# Learned estimates of DFT results for known or invented materials (not calculations)

Formula & Symmetry & Functional & mh* [m₀] \\
\hline
Rb₃TiF₆ & P-1 & ML-r2SCAN+U+rVV10 & 39 \\